Surrogate-model predictions

A complex of a nitrogen-on-oxygen substitution and vanadium in an interstitial position in baddeleyite-type HfO₂ was studied in ML-predicted HSE06 hybrid DFT, where its binding energy (positive if they attract) (N_O(-1) + vanadium_i(+3) → N_O–vanadium_i(+2)) equals 1.63 eV. A hydrogen atom at an interstitial site beside rhenium substituting for hafnium in Hf0.5Zr0.5O2 in hafnia's polar orthorhombic form, with Hf and Zr in alternate (001) planes was studied in estimated HSE06, where its binding energy with the Fermi level at the conduction band's bottom equals -0.11 eV. Hf on Ga's site next to Mn on Ga's site in wurtzite GaN in P63mc was studied in surrogate HSE06, where its neutral binding energy equals 2.22 eV. A complex of a B_Ga substitution and I in place of one O atom in InGaZnO4 in P2/m (an ordered alloy) was studied in ML-estimated HSE06, where its charge-conserving binding energy for B_Ga(0) + I_O(+1) → B_Ga–I_O(+1) equals 0.98 eV. Calcium at a tungsten site paired with silicon replacing a tungsten atom in 2H-WSe2 in P63/mmc was studied in ML-HSE06, where its defect-pair binding energy for Ca_W(-2) + Si_W(-1) → Ca_W–Si_W(-3) equals -0.08 eV. The nearest-neighbour configuration of substitutional N on the O site and an extra Cu atom between lattice sites in bixbyite In2O3 was studied in estimated HSE06, where its fixed-charge binding energy for N_O(0) + Cu_i(+1) → N_O–Cu_i(+1) equals 0.92 eV. A H_i interstitial beside a P_O substitution in beta-Ga2O3 in C2/m was studied in estimated HSE06, where its complex binding energy with E_F at mid-gap equals -0.04 eV. The Ca_Zn-Ni_i complex in zinc-blende ZnS in F-43m was studied in ML-estimated HSE06, where its charge-conserving binding energy for Ca_Zn(0) + Ni_i(0) → Ca_Zn–Ni_i(0) equals 0.16 eV. A S atom occupying a P site next to a N interstitial in zinc-blende InP was studied in estimated HSE06, where its binding energy (positive if they attract) (S_P(+1) + N_i(-1) → S_P–N_i(0)) equals 0.68 eV. The first-neighbour pair formed by As occupying one Si site and the Cu_i defect in Si-I was studied in estimated HSE06, where its Fermi-level-dependent binding energy at the valence band's top equals -0.42 eV. Cl on N's site next to Na on Al's site in 2H-AlN was studied in estimated HSE06, where its binding energy for Cl_N(+2) + Na_Al(-2) → Cl_N–Na_Al(0) equals 2.83 eV. Within ML-estimated HSE06, the Pd_C-Sn_C pair in cubic diamond (C) is found to have a pair binding energy (Pd_C(-2) + Sn_C(0) → Pd_C–Sn_C(-2)) of 0.84 eV. Within ML-predicted HSE06, Cl at a site normally held by O with substitutional La on the Hf site as its nearest neighbour in HfSiO4 in I41/amd is found to have a binding energy (positive if they attract) (Cl_O(+1) + La_Hf(0) → Cl_O–La_Hf(+1)) of 0.6 eV. A complex of substitutional Na on the Ga sublattice and an extra, interstitial F atom in zinc-blende GaSb was studied in surrogate HSE06, where its binding energy of the complex formed via Na_Ga(-2) + F_i(-1) → Na_Ga–F_i(-3) equals -0.04 eV. A complex of magnesium replacing a carbon atom and nitrogen substituting for carbon in 3C-SiC was studied in ML-HSE06, where its binding energy (positive if they attract) (Mg_C(-1) + N_C(+1) → Mg_C–N_C(0)) equals 0.98 eV. The Ca-on-Ga substitution and Cd on the Ga sublattice on neighbouring sites in zinc-blende GaP was studied in estimated HSE06, where its binding energy of the neutral pair equals 0.11 eV.